Surrogate-model predictions

β-Co(110) deposited on Ge2ON2(010) by estimated r²SCAN+rVV10 (remark: this method failed a lab check: work of separation) -> W_sep 2.5 J m-2